Properties predicted by machine learning for materials that may not exist (not first-principles results):

CsScBi$_{7}$C$_{10}$ [P3, no. 143] | ML-r2SCAN+rVV10 | reflectance at 633 nm 33.0 %
Sc$_{2}$Pd$_{3}$Sb$_{2}$ [C2/m, no. 12] | ML-DFT (r2SCAN) | reflectance at 633 nm 48.6 %
Y$_{3}$Ga$_{2}$Sn$_{4}$ [C2/m, no. 12] | ML-DFT (r2SCAN) | reflectance at 633 nm 56.7 %
SrRhAl [Immm] | ML-DFT (r2SCAN) | reflectance at 633 nm 55.9 %
Nb$_{2}$MoMn [P4/mmm, no. 123] | ML-DFT (r2SCAN) | reflectance at 633 nm 60.7 %
La$_{2}$Cu$_{3}$NiGe$_{4}$ [P$\bar{4}$m2, no. 115] | ML-DFT (r2SCAN) | reflectance at 633 nm 50.4 %
Ti$_{6}$Ru$_{5}$Ga [Pbcn, no. 60] | ML-DFT (r2SCAN) | reflectance at 633 nm 57.1 %
Ni$_{3}$Zn$_{5}$ [I4/mmm, no. 139] | ML-DFT (r2SCAN) | reflectance at 633 nm 52.9 %